Provenance: each value below was estimated by a machine-learned model emulating the named method, and none was calculated or measured. Some random noise has been added.

Modelling the Mg(0001)/Sc2O3(110) (bixbyite structure) interface after the addition of O at a dose of 1.2e15 cm^-2 (remark: this method failed a lab check: a work of adhesion's change between two substrates) with ML-predicted r2SCAN+rVV10, one finds that the interfacial work of separation (both surfaces relaxed, impurity retained by the one that binds it more strongly) is 1.6 J/m².
Within ML-predicted r2SCAN, the relaxed separation work for Hf-ended HfB2(0001) (aluminium diboride structure) coated with La(111), with 10.5 atoms of C per square nanometre at the boundary (remark: not checked against measurements) comes to 4.0 J/m².
We report the ML-predicted r2SCAN+rVV10 relaxed work of adhesion for IrO2(100) (rutile structure) coated with AgMg(110), with O impurities at 1.1e15 cm⁻² at the boundary (remark: this method has passed no lab check, and failed one on pairs that react) as 2.9 J/m².
In this work, the relaxed separation work (lower of the values for leaving the impurity on the film or on the substrate) for MgAl2O4(001) (spinel structure) covered first with N at a coverage of 0.33 ML and then with Ta(110) (remark: not checked against measurements) at the ML-predicted r2SCAN level is about 0.4 J/m².
Method: ML-predicted r2SCAN+rVV10; property: work of adhesion (energy per area to part the interface into relaxed surfaces, leaving the impurity where the energy is lower); structure: an interface holding B at a coverage of 0.36 ML between Cd(0001) and lithium niobate-type LiNbO3(11-20) (remark: this method failed a lab check: a work of adhesion's change between two substrates); value: about 0.3 J/m2.
ML-predicted r2SCAN+rVV10 work of adhesion (energy per area to part the interface into relaxed surfaces, leaving the impurity where the energy is lower) for Cd(0001)/LiTaO3(11-20) (lithium niobate structure) with an amount of P equivalent to 1/3 ML between film and substrate (remark: this method failed a lab check: a work of adhesion's change between two substrates): 0.3 J/m².
Applied to Cu3Au(111) on C49-type TiSi2(111) with 1.1e15 F atoms per square centimetre between them (remark: this method has passed no lab check, and failed one on pairs that react), ML-predicted r2SCAN+rVV10 gives the interfacial work of separation (both surfaces relaxed, impurity retained by the one that binds it more strongly) as 0.54 J/m².
[ML-predicted r2SCAN] The work of separation for the interface between Sn(100) and MnP-type PtSi(111) containing 5.3 atoms/nm² of S (remark: not checked against measurements) is about 0.8 J/m2.
Our ML-predicted r2SCAN+rVV10 estimate of the relaxed adhesion energy (work per area to split the interface, minimized over which surface keeps the impurity) for the interface between Ir(111) and spinel-type ZnAl2O4(001) containing 3.1 F atoms per square nanometre (remark: this method failed a lab check: a work of adhesion's change between two substrates) is 0.9 J/m².
With exchange and correlation described by ML-predicted r2SCAN+rVV10, the relaxed separation energy per unit area for Rh(001) on orthorhombic perovskite-type CaTiO3(100) with an amount of Mg equivalent to 0.92 ML between them (remark: this method failed a lab check: a work of adhesion's change between two substrates) is 1.63 J/m².
Evaluating the relaxed film-substrate work of separation for Ag(111)/IrO2(100) (rutile structure) with C impurities at 4.2e14 cm⁻² between film and substrate (remark: this method has passed no lab check, and failed one on pairs that react) with ML-predicted r2SCAN+rVV10 gives about 1.2 J/m².
For a layer of CuZn(110) on a substrate of La2O3(0001) (A-type sesquioxide structure) with 11.8 atoms of O per square nanometre sandwiched between them (remark: this method failed a lab check: a work of adhesion's change between two substrates), ML-predicted r2SCAN+rVV10 gives the relaxed work of adhesion as about 0.9 J/m².
Going by ML-predicted r2SCAN+rVV10, the work of adhesion (energy per area to part the interface into relaxed surfaces, leaving the impurity where the energy is lower) for an overlayer of W(110) on baddeleyite-type HfO2(-111) with 6.9 atoms/nm² of P at the buried interface (remark: this method failed a lab check: a work of adhesion's change between two substrates) should be 0.90 J/m².
Entry for a film of Pb(001) on LiNbO3(11-20) (lithium niobate structure) with a sheet density of 9.8e14 H atoms per cm² at the interface (remark: not checked against measurements): ML-predicted r2SCAN relaxed work of separation (cost per unit area of detaching the film, with the impurity on the more favourable face) = about 0.0 J/m².
According to ML-predicted r2SCAN+rVV10, the relaxed work of adhesion for the interface between Ag(001) and SnO2(101) (rutile structure) containing a sheet density of 9.8e14 N atoms per cm² (remark: this method failed a lab check: a work of adhesion's change between two substrates) equals 0.5 J/m2.
The value we adopt for the ML-predicted r2SCAN relaxed separation energy per unit area of Ti-ended Ti2AlN(0001) (211 MAX structure) coated with Mg(0001), with B at a coverage of 0.33 ML at the boundary (remark: not checked against measurements) is about 2.8 J/m2.
System: Ni(001) in contact with X2 oxyorthosilicate-type Y2SiO5(-111) across an interface containing 4.0 atoms/nm² of Al (remark: this method failed a lab check: a work of adhesion's change between two substrates); functional: ML-predicted r2SCAN+rVV10; relaxed work of separation (impurity left on the energetically preferred surface): 1.6 J/m².
Note on Bi(0001) deposited over 8.3 atoms/nm² of Cl on A-type sesquioxide-type La2O3(0001) (remark: not checked against measurements): relaxed adhesion energy (work per area to split the interface, minimized over which surface keeps the impurity) with ML-predicted r2SCAN is 0.5 J/m2.
